ML estimates for known or invented materials (not simulated directly):

Task: estimate the ML-HSE result for Ca₆GePd₂Se₁₂ in Pca2₁, orthorhombic.
Answer: predicted band gap 1.33 eV

Q: What does an ML model of an optimally tuned hybrid with spin-orbit coupling give for NaGeP in R3m, rhombohedral?
A: The predicted band gap is 1.40 eV.

Task: estimate the ML-HSE result for La₄ScP₅ in I4/m, tetragonal.
Answer: predicted band gap 0.00 eV

Q: What does ML-HSE give for AuVS₂ in P6₃/mmc, hexagonal?
A: The predicted band gap is 0.71 eV.

Q: What does ML-HSE give for SrPtO₃ in Pnma, orthorhombic?
A: The predicted band gap is 1.89 eV.

Task: estimate the ML-HSE result for Mn₂W₃N₅ in P3̄m1, trigonal.
Answer: predicted band gap 0.00 eV

Task: estimate the ML-HSE result for CaAu₂AsP in I4mm, tetragonal.
Answer: predicted band gap 0.00 eV

Task: estimate the ML-G0W0 with spin-orbit coupling result for AgGa₅S₈ in P4̄, tetragonal.
Answer: predicted band gap 2.74 eV

Task: estimate the ML-HSE result for La₃Y₁₁Cu₂O₂₄ in I2₁2₁2₁, orthorhombic.
Answer: predicted band gap 2.44 eV

Task: estimate the ML-HSE result for Tm₂Cu₂Sn in P4₂/mnm, tetragonal (remark: 4f levels left out).
Answer: predicted band gap 0.00 eV

Task: estimate the ML-HSE result for MnSe₃ in P2/c, monoclinic.
Answer: predicted band gap 0.00 eV

Task: estimate the ML-HSE result for EuCr₂(P₂Se₇)₂ in P1̄, triclinic.
Answer: predicted band gap 0.98 eV

Task: estimate the ML-HSE result for Ni₂PtSe₄ in P1̄, triclinic.
Answer: predicted band gap 0.00 eV

Q: What does ML-HSE give for Al₃CN₂O₃F₁₂ in P1̄, triclinic?
A: The predicted band gap is 4.00 eV.

Task: estimate the ML-HSE result for Sr₆Ba₂LiFe₇O₂₄ in P3m1, trigonal.
Answer: predicted band gap 0.00 eV

Q: What does ML-G0W0 with spin-orbit coupling give for As(ScF4)F4 in Cmcm?
A: The predicted band gap is 10.03 eV.

Task: estimate the ML-HSE result for Y₆RhTe₂ in P6̄2m, hexagonal.
Answer: predicted band gap 0.00 eV

Q: What does ML-HSE give for MgTa₁₀SiO₁₉ in P6₃, hexagonal?
A: The predicted band gap is 1.36 eV.

Task: estimate the ML-HSE result for Sr3Ce2TiS6 in C2/m.
Answer: predicted band gap 0.67 eV

Q: What does ML-HSE give for Sr₂Ca₄HgTe₂Br₁₀ in P2₁, monoclinic?
A: The predicted band gap is 2.83 eV.

Task: estimate the ML-HSE result for ordered Ba₀.₅Ca₀.₅O in I4₁/amd, tetragonal.
Answer: predicted band gap 3.82 eV

Q: What does ML-HSE give for Ag2AsPSe4 in P1?
A: The predicted band gap is 1.92 eV.

Task: estimate the ML-PBE0 result for Zr₇Pd(P₂O₇)₈ in P1̄, triclinic.
Answer: predicted band gap 3.94 eV

Task: estimate the ML-HSE result for ordered Te₁.₅Se₁.₅As₂ in P2₁/c, monoclinic.
Answer: predicted band gap 0.95 eV

Task: estimate the ML-HSE result for PdZr₁₂Si₁₆As₃ in P1, triclinic.
Answer: predicted band gap 0.00 eV

Task: estimate the ML-HSE result for LaNb₃O₉ in P2₁/m, monoclinic.
Answer: predicted band gap 4.08 eV

Task: estimate the ML-HSE result for CuSeO₄ in F4̄3m, cubic.
Answer: predicted band gap 3.86 eV

Task: estimate the ML-GW (G0W0 from r²SCAN) result for BaSr₂(CO₃)₂F₂ in Cmcm, orthorhombic.
Answer: predicted band gap 8.44 eV

Q: What does ML-HSE give for ZrAlCN in P3m1?
A: The predicted band gap is 1.54 eV.

Task: estimate the ML-HSE result for RuIr₂ in Immm, orthorhombic.
Answer: predicted band gap 0.00 eV

Q: What does ML-HSE06+D3 give for NaLiTe in P4/nmm?
A: The predicted band gap is 3.20 eV.

Task: estimate the ML-DD-r²SCANH with spin-orbit coupling result for GaNb₃O₉ in Pmc2₁, orthorhombic.
Answer: predicted band gap 4.69 eV